Approximate values from a learned model (not calculations).

B$_{15}$CaK$_7$O$_{30}$Y$_2$ [No. 155] by ML-r2SCAN meta-GGA => m* of holes parallel to the (001) plane 5 m_e
BaYLiSe3 [Cmcm] by ML-r2SCAN+rVV10 => specific isochoric heat capacity c$_v$ at T = 298 K 0.30 J/(g K)
Sc2RhSi2 [C2/m] by ML-r2SCAN meta-GGA => maximum Drude plasma frequency 2.9 eV
IrScSe$_4$ [No. 1] by ML-r2SCAN+U shifted to the HSE06 gap => long-wavelength birefringence 0.5